Surrogate-model predictions

estimated DFT-HSE06 gives a Vac_O-Be_Hf pair in m-HfO2 an association energy (Be_Hf (q = 0) + Vac_O (q = +2) -> (Be_Hf-Vac_O) (q = +2), energy released on pairing) of 1.67 eV.